| Compound | Space group | Functional | Mean linear thermal expansion at 300 K by r2SCAN [10⁻⁶/K] |
|---|---|---|---|
| Ag1 Ba1 Cu1 S2 | Cmme, No. 67 | ML-r2SCAN, quasi-harmonic to first order | 17.3 |
| Mo1 Ta1 Zn4 | F$\bar{4}$3m, No. 216 | ML-r2SCAN, quasi-harmonic to first order | 10.0 |